Calculated results with some random noise added

formula; case; method; thermodynamic +4/+3 level above the valence band [eV]
monoclinic HfO2; C substituting for O next to Ta on the Hf sublattice; approximate HSE06; 2.52